Rough figures, taken from calculations and perturbed at random

| Formula | Case | Functional | Remark | Transition level below conduction band (0/-2) [eV] |
|---|---|---|---|---|
| bulk hexagonal BN | single C atom replacing B and Mg on the B sublattice side by side | approximate HSE06 | C_B–Mg_B(-2) has rearranged away from the named sites | 0.61 |